Properties predicted by machine learning for known or invented materials (not simulated directly):

face-centered tetragonal In, Ta as a dilute alloying solute
functional: ML-r2SCAN meta-GGA
solution enthalpy referenced to the pure solute element: 1.89 eV